Rough figures, taken from calculations and perturbed at random.

The approximate HSE06 number for the metastable transition level below conduction band (+1/0) of P on Si's site in β-Si3N4 (P63/m) is about 1.04 eV.
For a F–vacancy defect pair (F_O–V_Ti) in anatase TiO2 (remark: the host may rearrange around F_O–v_Ti(0)), the metastable transition level below conduction band (0/-1) expected from approximate HSE06 is 1.26 eV.
For a F–N defect pair (F_O–N_O) in o-HfO2 (Pca21), approximate HSE06 gives the metastable transition level below conduction band (0/-1) as 0.53 eV.
The approximate HSE06 functional places the metastable transition level below conduction band (-1/-2) for an Al–P defect pair (Al_Si–P_Si) in sinoite (Si2N2O) at about 2.07 eV.
For an oxygen–yttrium divacancy (V_O–V_Y) in bixbyite Y2O3 (remark: the host may rearrange around v_O–v_Y(+2)), approximate HSE06 gives the metastable transition level below conduction band (+2/+1) as about 3.83 eV.
For the metastable transition level below conduction band (0/-1) for the H interstitial (H_i) in sinoite (Si2N2O), the approximate HSE06 value is about 3.34 eV.
If you need the metastable transition level below conduction band (+2/+1) for a S–Sc defect pair (S_O–Sc_Hf) in monoclinic HfO2 (P21/c) (remark: a level of S_O–Sc_Hf may be missing), approximate HSE06 gives about 4.74 eV.
Result for a Mg substitutional on Hf (Mg_Hf) in HfO2 (Pca21), approximate HSE06 level, metastable transition level below conduction band (-1/-2): 4.81 eV.
In the case of a F–Ga defect pair (F_O–Ga_Sn) in tetragonal SnO, the metastable transition level below conduction band (+2/+1) from approximate HSE06 is 0.7 eV.
